AuCrTcB2 (space group Cmcm) was studied in ML-GGA-PBEsol, where its enthalpy of formation equals -0.19 eV atom⁻¹.